compound & symmetry & case & method & remark & result \\
\hline
HgCl2 & P213 & (110) surface & ML-r2SCAN & - & γ$_{surf}$ 0.1 J/m2 \\
P63/mmc Ta2GaC(0001) on R-3m Bi2Te2Se(0001) & - & - & ML-r²SCAN+rVV10 with HSE06 band edges & this method failed a lab check & Schottky barrier Φ$_n$ -0.7 eV \\